tetragonal Sn(110)/cubic LaNi₂(111) interface / ML-r²SCAN+rVV10 / contact potential difference Φ(film) − Φ(substrate): 1.28 eV